| formula | theory | remark | static dielectric constant ε_0 |
|---|---|---|---|
| Zn₂₆.₂Ga₁₁W₅.₁O₅₇.₈ glass | ML-r²SCAN | a learned potential made the glass | 13.2 |
| amorphous Hf51Al26La23 oxide | ML-r²SCAN | a learned potential made the glass | 18.1 |
| Zr₁₂.₃P₁₁.₆Ba₁₁.₂O₆₄.₉ glass | ML-r²SCAN | a learned potential made the glass | 12.5 |
| In₂₃.₅Ga₁₄.₂Zn₂.₈O₅₉.₄ glass | ML-r²SCAN | a learned potential made the glass | 14.5 |
| amorphous Mg72B15Y13 oxide | ML-r²SCAN | a learned potential made the glass | 10.8 |
| amorphous P19Ge4Te77 | ML-r²SCAN | a learned potential made the glass | 33.3 |
| GaGeSe glass (atomic ratio Ga:Ge:Se = 18:34:48) | ML-r²SCAN | a learned potential made the glass | 18.2 |
| Zn₂₇.₄Ga₁₀.₂Hf₆.₆O₅₅.₈ glass | ML-r²SCAN | a learned potential made the glass | 13.8 |